Compound; Symmetry; Theory; Remark; Result
Pnna SnWO4(010)/P4/mmm Ca3BN3(110) junction; -; ML-r2SCAN+rVV10 with HSE06 band edges; -; valence band offset Ev(film) − Ev(substrate) -1.3 eV
BiPdIr2O6; R-3m, rhombohedral; ML-DFT (r2SCAN); -; formation energy -0.8 eV per atom
P63/mmc Cd(0001) on P4/ncc Sr3SiO5(110); -; ML-r2SCAN+rVV10 with HSE06 band edges; this method failed a lab check; ΦBn 3.0 eV
Hf2Ti3Ga5Ag3Sn; Cm, monoclinic; ML-DFT (r2SCAN); -; modulus of rigidity 57 GPa